amorphous Ge26As8In66 by ML-r2SCAN+rVV10 (remark: a learned potential made the glass) → formation energy E$_{f}$ 0.07 eV/atom
orthorhombic CrScO$_{2}$Cl$_{2}$ [Pmm2, #25] by ML-r2SCAN meta-GGA → low-frequency dielectric constant 9.0
interface of La$_{0.5}$Y$_{0.5}$ScO$_{3}$ with bismuth indate, strained to SrTiO$_{3}$ (001) by an ML model of a dielectric-dependent hybrid with spin–orbit coupling (remark: this method failed a lab check) → conduction band offset E$_{c}$(second layer) − E$_{c}$(first layer) -1.97 eV
monoclinic MoNbAs$_{4}$ [Cm, #8] by ML-r2SCAN meta-GGA → estimated electronic band gap 0.00 eV
orthorhombic ZnAl$_{2}$Be$_{3}$Y$_{4}$Gd$_{8}$Ge$_{6}$(010) [Cmmm, #65] by ML-GGA-PBEsol → surface energy σ 1.02 J m⁻²
hexagonal Zr (zirconium) [P6$_{3}$/mmc, #194], dilute Au solute by ML-r2SCAN meta-GGA → heat of solution ΔH$_{sol}$ from the pure element -0.70 eV
fcc gold, dilute Mn solute by ML-r2SCAN meta-GGA → heat of solution ΔH$_{sol}$ from the pure element -0.88 eV
orthorhombic InYSr$_{2}$S$_{5}$(100) [Cmc2$_{1}$, #36] by ML-r2SCAN meta-GGA → surface energy σ 0.83 J m⁻²
cubic ZrCa$_{6}$O$_{8}$ [Fm$\bar{3}$m, #225], migration of the O vacancy, ion charge: -2, path: the easiest by ML-r2SCAN on a learned potential's paths → diffusion barrier 2.03 eV
Ca2La4Mg15Ag22 [Immm] by ML-r2SCAN meta-GGA → E$_{form}$ -0.23 eV/atom
ScPd$_{3}$(111)/tantalum pentoxide (111) by ML-r2SCAN+rVV10 with HSE06 band edges (remark: this method failed a lab check) → barrier height Φ$_{Bn}$ 0.71 eV
K3NaCu12F28 [C2/c] by ML-r2SCAN meta-GGA → estimated electronic band gap 1.16 eV
trigonal Mo$_{4}$Hf$_{3}$N$_{3}$(2$\bar{1}$$\bar{1}$2) [P$\bar{3}$1c, #163] by ML-r2SCAN meta-GGA → surface energy σ 2.58 J m⁻²
orthorhombic Cr$_{6}$ZrGe$_{6}$ [Amm2, #38] by ML-r2SCAN meta-GGA → modulus of rigidity (G) 86 GPa
triclinic Ta$_{2}$Sc$_{3}$S$_{10}$ [P$\bar{1}$, #2] by ML-r2SCANh → electronic contribution to the dielectric constant 7.60
tetragonal Rh$_{7}$PdSn$_{2}$Mn$_{6}$ [I4/mmm, #139] by ML-r2SCAN meta-GGA (remark: without LO-TO splitting) → maximum zone-center phonon frequency (no LO-TO splitting) 240 cm^-1